GeRhTcTi (F-43m), (110) slab; ML-DFT-r2SCAN; ionization potential (IP): 4.19 eV
GeTe (P213), (201) surface; ML-DFT-r2SCAN; ionization potential (IP): 4.87 eV
Ni2O4Ti (P4_322), (110) slab; ML-DFT-r2SCAN; ionization potential (IP): 5.21 eV
Fe2Ni7O30Si7Ti3 (Pbca), (100) slab; ML-DFT-r2SCAN; ionization potential (IP): 6.47 eV